Machine-learning estimates, not calculations

WC (11-20) on V6C5 (0001)
functional: ML-predicted r²SCAN+rVV10
work of separation per unit area: 5.27 J m⁻²

TmAu (110) on Nb2Se3 (10-1)
functional: ML-predicted r²SCAN+rVV10
work of separation per unit area: 1.82 J m⁻²

Bi2Al4O9 (001) on PdS2 (001)
functional: ML-predicted r²SCAN+rVV10
work of separation per unit area: 0.34 J m⁻²

ZrRu (110) on FeRh (110)
functional: ML-predicted r²SCAN+rVV10
work of separation per unit area: 3.91 J m⁻²

SrCaSi (100) on RuP2 (001)
functional: ML-predicted r²SCAN+rVV10
work of separation per unit area: 2 J m⁻²

PbTi3O7 (001) on Xe (111)
functional: ML-predicted r²SCAN+rVV10
work of separation per unit area: 0.23 J m⁻²

TaSe3 (001) on SrZn2P2 (0001)
functional: ML-predicted r²SCAN+rVV10
remark: this method failed a lab check: work of separation
work of separation per unit area: 0.51 J m⁻²

Rh(001) on VSi2(0001) (C40 structure)
functional: ML-predicted r²SCAN+rVV10
remark: this method has passed no lab check, and failed one on pairs that react
interface separation energy: 5.46 J m⁻²